At the ML-r²SCAN+rVV10 level, the ZrNi3(10-10)/TiO2(101) (I41/amd) interface (remark: this method failed a lab check) shows a work of separation of 2.0 J/m².
At the ML-r²SCAN+rVV10 level, the SnSe(100) (Pnma)/CaIr2P2(10-10) interface (remark: this method failed a lab check) shows a work of separation of 1.1 J/m².
At the ML-r²SCAN+rVV10 level, Fm-3m LiCl(100) on Pnma CaZrO3(010) (remark: this method failed a lab check) shows a work of separation of 1.1 J/m².
According to ML-r²SCAN+rVV10, P-3m1 Hf2N2S(01-11) on Pnma YAlO3(110) (remark: this method failed a lab check) has a work of separation of 1.6 J/m².
According to ML-r²SCAN+rVV10, the TeO2(110)/GaAs(111)A interface, coincidence cell 3 (remark: this method failed a lab check) has a work of separation of 1.1 J/m².
According to ML-r²SCAN+rVV10, the HfS2(0001)/Al(111) interface (remark: this method failed a lab check) has a work of separation of 0.5 J/m².
At the ML-r²SCAN+rVV10 level, the Nb3Pt(110)/Ni3Sn4(001) interface (remark: this method failed a lab check) shows a work of separation of 3.7 J/m².
At the ML-r²SCAN+rVV10 level, I-42d AgInS2(110) on F-43m InAs(110) (remark: this method failed a lab check) shows a work of separation of 1.0 J/m².
According to ML-r²SCAN+rVV10, the In(110)/LiAlSi(110) interface (remark: this method failed a lab check) has a work of separation of 1.1 J/m².
At the ML-r²SCAN+rVV10 level, the PbF4(001)/Ca3WO6(001) interface (remark: this method failed a lab check) shows a work of separation of 1.5 J/m².
According to ML-r²SCAN+rVV10, the Ba2BiSbO6(01-12)/LuNbO4(010) interface (remark: this method failed a lab check) has a work of separation of 0.8 J/m².
At the ML-r²SCAN+rVV10 level, the KAs(001)/ScAuSn(100) interface (remark: this method failed a lab check) shows a work of separation of 0.8 J/m².
At the ML-r²SCAN+rVV10 level, P63/mmc MoSe2(0001) on I41/a HgWO4(101), fit 2 (remark: this method failed a lab check) shows a work of separation of 0.4 J/m².
According to ML-r²SCAN+rVV10, the KErTe2(10-14)/SiTe(11-20) (R3m) interface (remark: this method failed a lab check) has a work of separation of 0.4 J/m².
At the ML-r²SCAN+rVV10 level, I-42d CuAlTe2(001) on Ia-3 In2O3(110) (remark: this method failed a lab check) shows a work of separation of 1.0 J/m².
According to ML-r²SCAN+rVV10, the Ti3AlC2(0001)/hexagonal BN(0001) interface (remark: this method failed a lab check) has a work of separation of 1.1 J/m².